Neither calculated nor measured, every value below is a machine-learned model's estimate of what the named method would find. Some random noise has been added.

Applied to a film of Co(0001) on TiO2-ended SrTiO3(001) (cubic perovskite structure) with 10.5 H atoms per square nanometre at the interface (remark: this method failed a lab check: a work of adhesion's change between two substrates), ML-predicted r2SCAN+rVV10 gives the work of separation after relaxation as 0.6 J/m2.
For the total complex binding energy (summed formation energies of the neutral constituents minus that of the neutral cluster) of a vacancy decorated with one Si and two C on adjacent substitutional sites in germanium, ML-predicted HSE06 yields 0.4 eV.
The ML-predicted HSE06 value of the pairwise binding energy for Br substituting for O and substitutional Zr on the Zn site side by side in crystalline InGaZnO4, with Ga and Zn ordered in rows (remark: all defects neutral) is -1.2 eV.
With ML-predicted HSE06, the defect-defect binding energy for the nearest-neighbour configuration of the Re_Mo substitutional defect and a single B adatom in monolayer MoS2 (remark: all defects neutral) is 1.4 eV.
Going by ML-predicted HSE06, the binding energy for the first-neighbour pair formed by Sc occupying one Al site and As on the O sublattice in θ-Al2O3 (remark: all defects neutral) should be -0.2 eV.
The ML-predicted HSE06 result for the pair dissociation energy (energy needed to split the neutral pair into isolated neutral defects) of In on a host lattice site with Al at an interstitial site as its nearest neighbour in silicon is about 2.0 eV.
With the ML-predicted r2SCAN functional, the dopant segregation energy for the YGe/Si(001) heterointerface hosting the C_i defect (remark: an idealized interface) works out to -2.1 eV.
Evaluating the segregation energy (energy change on moving the dopant from inside the semiconductor to its most stable interface site) for the In-on-Si substitution at an interface site in the CaSi (CrB type)/SiGe(001) stack (remark: an idealized interface) with ML-predicted r2SCAN gives -0.7 eV.
For the InSb3V complex in Ge, the overall cluster binding energy (all species neutral, positive when more stable than the fully separated parts) at the ML-predicted HSE06 level of theory is 5.5 eV.
With the ML-predicted HSE06 functional, the binding energy (neutral pair relative to its separate neutral parts, positive if bound) for substitutional Mg on the Si site directly beside the Ba_Si substitutional defect in SiGe, ordered as zinc blende (the real alloy is random) works out to 0.7 eV.
Our ML-predicted HSE06 estimate of the complex binding energy (sum of the two neutral formation energies minus that of the neutral pair) for an extra Na atom between lattice sites and vanadium at an interstitial site in adjacent positions in the AlAs lattice is 0.9 eV.
